These calculated values have been blurred a little, so none is exact.

With exchange and correlation described by approximate HSE06 hybrid DFT, the E_bind (isolated defects minus complex) for neutral pair from neutral constituents for a Be substitutional on B neighboring a Be substitutional on B in h-boron nitride is 0.68 eV.
The E_bind (isolated defects minus complex) for neutral pair from neutral constituents for a N substitutional on C neighboring a N interstitial defect in 4H-carborundum (remark: N_i can rearrange into a lower defect), according to approximate HSE06 hybrid DFT, is about 2.8 eV.
Question: For a Zr substitutional on Si neighboring a H interstitial defect in alpha-quartz silicon(IV) oxide (P3221, #154), what is the E_bind (isolated defects minus complex) for neutral pair from neutral constituents in approximate HSE06 hybrid DFT? Answer: 0.12 eV.
For the E_bind (isolated defects minus complex) for neutral pair from neutral constituents of a vacancy of W next to interstitial H in 2H-WSe2 (P63/mmc), approximate HSE06 hybrid DFT yields 1.09 eV.
With approximate HSE06 hybrid DFT, the E_bind (isolated defects minus complex) for neutral pair from neutral constituents for a Si substitutional on Al neighboring a Si substitutional on Al in rhombohedral lanthanum aluminium oxide is about -0.72 eV.
We consider a Ca substitutional on Hf neighboring a Sc substitutional on Hf in monoclinic hafnium(IV) oxide (P21/c, #14) (remark: the host may rearrange around Ca_Hf–Sc_Hf(0); the host may rearrange around Ca_Hf(0)), for which the approximate HSE06 hybrid DFT E_bind (isolated defects minus complex) for neutral pair from neutral constituents is 1.40 eV.
The approximate HSE06 hybrid DFT E_bind (isolated defects minus complex) for neutral pair from neutral constituents for S on Si's site next to S on Si's site in diamond cubic Si (Fd-3m) is 1.85 eV.
For an As substitutional on N neighboring a Ge substitutional on Ga in wurtzite gallium mononitride (P63mc, #186), the E_bind (isolated defects minus complex) for neutral pair from neutral constituents at the approximate HSE06 hybrid DFT level of theory is about -0.11 eV.
In this work, the E_bind (isolated defects minus complex) for neutral pair from neutral constituents for a Cd substitutional on In neighboring a missing P atom in zinc blende indium monophosphide (F-43m, #216) at the approximate HSE06 hybrid DFT level is 2.27 eV.
The table lists the approximate HSE06 hybrid DFT E_bind (isolated defects minus complex) for neutral pair from neutral constituents for a Sn substitutional on In neighboring a Te substitutional on As in CuAu-type InGaAs2 (alloy with ordered site occupancy) as -0.08 eV.
